Formula & Symmetry & Method & Elastic stiffness C44 [GPa] \\
\hline
TlPrSnO3 & R-3 & ML-r²SCAN & 17.7 \\
PtSn3Ga3La7 & #69 & ML-r²SCAN & 29.0 \\
Pt2PdCa6 & #189 & ML-r2SCAN+rVV10 & 21.4 \\
Sc3AsS2 & Immm & ML-r²SCAN & 54.6 \\
Mn2Ni2Ba2N & #12 & ML-r²SCAN & 24.9 \\
C11H13N5 & #15 & ML-r2SCAN+rVV10 & 5.4 \\
Ir5VTi6 & #65 & ML-r²SCAN & 99.5 \\
Pd2Sr3As4 & #12 & ML-r2SCAN+rVV10 & 35.5 \\
BaRhTe & P-6m2 & ML-r2SCAN+rVV10 & 24.3 \\
C26H26Cd2Si4Se10 & #2 & ML-r2SCAN+rVV10 & 7.1 \\
Sn2InAs & #122 & ML-r2SCAN+rVV10 & 31.1 \\
Au3Ir6Cu3V18Al28Ti14 & #156 & ML-r²SCAN & 74.4 \\
TlZr2AsS2 & P-3m1 & ML-r2SCAN+rVV10 & 26.2 \\
Y2Si5Ti & #139 & ML-r²SCAN & 72.1 \\
FeCr2Ta2LaO13 & #119 & ML-r2SCAN+U & 53.6 \\
VMnNiRh & Pmmm & ML-r²SCAN & 132.2 \\